{"compound": "Sn(110)/SiGe(110) interface", "method": "ML-r2SCAN+rVV10", "remark": "this method failed a lab check", "work of separation [J/m²]": 1.60}
{"compound": "Cmc21 Bi2GeO5(100) on P63/mmc Er(10-10)", "method": "ML-r2SCAN+rVV10", "remark": "this method failed a lab check", "work of separation [J/m²]": 4.79}
{"compound": "CaCd₂As₂(0001)/Sr₂Bi₂O₅(100) [P2₁/c] interface", "method": "ML-r2SCAN+rVV10", "remark": "this method failed a lab check", "work of separation [J/m²]": 0.60}
{"compound": "Sr₂Ta₂O₇(010)/TiO₂(101) [I4₁/amd] interface", "method": "ML-r2SCAN+rVV10", "remark": "this method failed a lab check", "work of separation [J/m²]": 0.79}
{"compound": "Sm(0001)/YCrO₃(100) interface", "method": "ML-r2SCAN+rVV10", "remark": "this method failed a lab check", "work of separation [J/m²]": 2.69}
{"compound": "Fm-3m SrF2(110) on F-43m GaSb(110)", "method": "ML-r2SCAN+rVV10", "remark": "this method failed a lab check", "work of separation [J/m²]": 0.43}
{"compound": "F-43m CdTe(100) on Fm-3m Xe(110)", "method": "ML-r2SCAN+rVV10", "remark": "this method failed a lab check", "work of separation [J/m²]": 0.13}
{"compound": "PtCoO₂(011̄2)/ScNbO₄(110) interface, coincidence cell 2", "method": "ML-r2SCAN+rVV10", "remark": "this method failed a lab check", "work of separation [J/m²]": 1.28}